Estimates, from a fitted model

For each compound: ML-estimated modulus of compression [GPa]; ML-estimated heat of formation [eV/at.]
Se₀.₁Te₀.₉, 20.3 -0.03
BiKTe₂, 28.4 -0.61
Zr₀.₇Hf₀.₃W₂O₈, 86 -2.62
Cd₀.₉₈Zn₀.₀₂O, 148 -1.34
AlCHf₃In, 130 -0.69
Sc0.16Zr0.4F3.84, 14.1 -2.41
K₃Pt₇, 118 -0.22
YbAgGe3, 75 -0.37